# Machine-learning estimates for possibly hypothetical materials

rhombohedral LaAlO3(01-12) contacted by hexagonal MgB2(0001), fit 3; ML-r²SCAN+rVV10 with HSE06 band edges (remark: this method failed a lab check); Schottky barrier Φn: 2.38 eV
lanthanum yttrium nitride (La2YN) [No. 164]; ML-DFT-r2SCAN; K0: 49.3 GPa
tetragonal PbF4(001) contacted by tetragonal Cr5B3(112); ML-r²SCAN+rVV10 with HSE06 band edges (remark: this method failed a lab check); Schottky barrier Φn: -0.09 eV
amorphous Ga72Mg28 oxide; ML-DFT-HSE06 (remark: a learned potential made the glass); estimated band gap including tail states: 4.17 eV
amorphous Zr93Ni7 oxide; ML-r²SCAN+rVV10 (remark: a learned potential made the glass); formation energy: -3.59 eV atom⁻¹
gallium vanadium nitride (Ga35VN36) [No. 156]; ML-DFT-r2SCAN; G-modulus: 112 GPa
intermetallic Sc2Ti15Mn3Nb5(11-2) surface [No. 12]; ML-DFT-r2SCAN; E_vac − EF: 3.97 eV
AlP0.8125Sb0.1875/InP on GaAs(001); ML-HSE06+SOC (remark: this method failed a lab check); valence band offset ΔEv (positive if lower in InP): -0.10 eV
2L-Nb2GeS4; ML-r²SCAN+rVV10 (remark: this method failed a lab check); interfacial work of separation: 0.350 J m⁻²
MgAu2TiSi [I-4m2]; ML-DFT-r2SCAN; plasma frequency: 3.09 eV
WMgSrBaO6 [No. 14]; ML-r²SCAN+U; K0: 139 GPa
platinum tin oxide (PtSnO4) [No. 166], temperature: 300; ML-r²SCAN+rVV10; isotopically pure average lattice thermal conductivity at 300 K (r2SCAN, BTE): 60 W/m·K